Crystal  Space group  Functional  Largest site-resolved magnetic moment [μB]
MoPt$_4$ intermetallic  Cmmm, #65  ML-r²SCAN  0.49
Ba3FeO6  P21/c  ML-r²SCAN  2.35